Surrogate-model predictions for materials that may not exist

| compound | symmetry | system | method | remark | result |
|---|---|---|---|---|---|
| PbZrO3(001) covered by tetragonal ZrO2(001) | - | - | ML-r2SCAN+rVV10 with HSE06 band edges | - | valence band offset Ev(ZrO2) − Ev(PbZrO3) -1.44 eV |
| hexagonal MoTe2(0001) covered by NaCl(100) | - | - | ML-r2SCAN+rVV10 with HSE06 band edges | - | valence band offset Ev(NaCl) − Ev(MoTe2) -2.52 eV |
| TiScAl2 | P4/mmm, no. 123 | - | ML-OFR2 | - | E_f -0.43 eV atom⁻¹ |
| TaCr2 on Si(110), with segregated S | - | - | ML-r2SCAN with HSE06 band edges | this method failed a lab check | n-type Schottky barrier height 0.40 eV |
| Cu2AuAl2 | P-3m1, no. 164 | - | ML-r2SCAN | - | shear modulus 56 GPa |
| K3PaCdGeS6 | P1, no. 1 | - | ML-r2SCAN | - | electron band mass 18.6 m_e |
| SrDy2O4 | Pnma, no. 62 | - | ML-r2SCAN0 | without LO-TO splitting | highest Γ-point phonon frequency 642 cm^-1 |
| 81.8SiO2-10.5B2O3-7.7SnO2 glass (mol%) | - | - | ML-r2SCAN+rVV10 | a learned potential made the glass | mass density ρm 2.43 g cm⁻³ |
| CaV(CO3)2 | R-3, no. 148 | - | ML-r2SCAN+U | - | shear modulus 43.5 GPa |
| fcc copper | - | dilute limit of W doping | ML-r2SCAN | - | ΔH_sol (elemental solute reference) 2.58 eV |
| Tl2UF7 | C2/c, no. 15 | - | ML-r2SCAN+U | - | predicted VBM–CBM gap 2.06 eV |
| amorphous Fe33Sb10Se26Te31 | - | - | ML-r2SCAN with HSE06's shift | a learned potential made the glass; this method failed a lab check | predicted Tauc gap 1.25 eV |
| CaWO4(001) (scheelite structure)–Ce(001) interface | - | - | ML-r2SCAN+rVV10 with HSE06 band edges | - | n-type Schottky barrier height 0.83 eV |
| SrSn3Se4 | R-3m, no. 166 | (01-18) slab | ML-r2SCAN | - | ionisation energy 4.10 eV |
| V2Ga5 on top of F-terminated diamond(111) | - | - | ML-r2SCAN with HSE06 band edges | this method failed a lab check | n-type Schottky barrier height 0.92 eV |
| amorphous TmTaO4 on monolayer MoS2 | - | - | ML-r2SCAN with hybrid band edges | a learned potential made the glass; this method failed a lab check; 4f levels left out | conduction-band offset ΔEc (TmTaO4 minus MoS2) 2.12 eV |